crystal	space group	system	theory	remark	result
Cs8LiCu7Te7O	C2/m	-	ML-DFT-HSE06	-	energy of formation -0.82 eV per atom
ScGa2F9 (10-11)	P-3m1	-	ML-DFT-r2SCAN	-	ionization potential 9.88 eV
AlGaAs2(110)/CuTe interface	-	-	ML-DFT-r2SCAN	-	interface energy 0.61 J/m²
Mg2Ti3ZnO9	Pmm2	Zn monovacancy, optimal growth conditions for forming the defect	ML-r2SCAN with HSE06 band edges	further charges may be stable	formation energy with Fermi level in mid gap 1.64 eV
NaYZrBiO6	P-3m1	-	ML-r2SCAN+rVV10, from the Fermi surface	-	mean plasma frequency 1.70 eV
a-Y2O3–Nb2O5 (77 mol% Y2O3, 23 mol% Nb2O5)	-	-	ML-r2SCAN+rVV10	a learned potential made the glass	formation energy -3.63 eV/atom
a-Ge28Te32Se4S36 (at.%)	-	-	ML-r2SCAN with HSE06's shift	a learned potential made the glass; this method failed a lab check	predicted Tauc gap 1.02 eV
In0.1875Al0.8125As0.875Sb0.125/In0.3125Al0.6875As on In0.8125Al0.1875As(001)	-	-	ML-HSE06 + spin-orbit coupling	this method failed a lab check	hole barrier from the first layer into the second 0.06 eV
monolayer PtTe2 on NbC(100)	-	-	ML-r2SCAN+rVV10	-	unrelaxed work of separation 0.88 J/m²
bilayer CaAsS3	-	-	ML-r2SCAN+rVV10	this method failed a lab check	work of separation 0.226 J/m²
crystalline Ta3PtN4 electrode on a-HfO2	-	-	ML-DFT-r2SCAN	a learned potential made the glass; this method failed a lab check	effective work function 4.73 eV
CdIn2SiP4	I-42m	-	ML-DFT-r2SCAN	-	predicted band gap 1.63 eV
Co65P35 amorphous alloy (at.%)	-	-	ML-DFT-r2SCAN	a learned potential made the glass; the modulus is about 15% above a fully relaxed glass's	Young's modulus 178 GPa
Hf2TiInC (103)	P4/mmm	-	an ML model of the study of adsorption in HSE06+D4 (starting from r2SCAN's structures)	-	adsorption energy of OH by HSE06+D4 -2.45 eV
Sc6GeSe2As3	C2/m	-	ML-DFT-r2SCAN	-	bulk modulus 87 GPa
Ta14Nb2FeCo7O48	I4mm	-	ML-r2SCAN+U	-	mean linear thermal expansion at 300 K 4.6 ppm/K
zirconia (ZrO2)	Pbca	substitutional Ho impurity at the Zr site	ML-r2SCAN with HSE06 band edges	further charges may be stable; 4f levels left out	transition level above valence band (+1/0) 0.62 eV
NbTe3	Cmcm	-	ML-DFT-r2SCAN	-	resistivity at 300 K 64 μΩ cm
Ca4Al2S7 (001)	Cmce	-	ML-DFT-r2SCAN	-	ionization potential 5.91 eV
Mn7VNi12Pd3Rh	C2/m	-	ML-DFT-r2SCAN	-	shear modulus 86 GPa
La2MnAl20Co6Au2	P1	-	ML-DFT-r2SCAN	-	predicted band gap 0.00 eV
a-Mo9Al6C79O6 (at.%, ρ = 3.003 g/cm³)	-	-	ML-r2SCAN+rVV10	a learned potential made the glass	Young's modulus 499 GPa
SrZr0.5Ti0.5O3/SrZrO3 interface on SrTiO3(001)	-	-	an ML model of a dielectric-dependent hybrid + spin-orbit coupling	this method failed a lab check	hole barrier from the first layer into the second 0.28 eV
largely disordered La3Pt electrode on a-HfO2	-	-	ML-DFT-r2SCAN	a learned potential made the glass	unrelaxed work of separation 3.60 J/m²
Ti3PaO6	Cm	-	ML-r2SCAN+U	-	energy of formation -3.22 eV per atom
a-(Al2O3)0.333(B2O3)0.293(ZnO)0.374	-	-	ML-r2SCAN+rVV10	a learned potential made the glass	formation energy -2.64 eV/atom
amorphous Te88Au12 oxide	-	-	ML-DFT-r2SCAN	a learned potential made the glass	static dielectric constant 23.6
InTiOF5	P1	-	ML-r2SCAN, quasi-harmonic to first order	-	mean linear thermal expansion at 300 K by r2SCAN 20.8 10⁻⁶/K
ZrRh5Si4	P4/mmm	-	ML-DFT-r2SCAN	-	predicted band gap 0.00 eV
NiPt2Te2	C2/c	-	ML-r2SCAN+rVV10	-	shear modulus 39.1 GPa
YFe2Co4As14	P4/mmm	-	ML-DFT-r2SCAN	-	bulk modulus 132 GPa
Ba0.5Pb0.5ZrO3/LaLuO3 on SrTiO3(001)	-	-	an ML model of a dielectric-dependent hybrid + spin-orbit coupling	this method failed a lab check	hole barrier from the first layer into the second 0.13 eV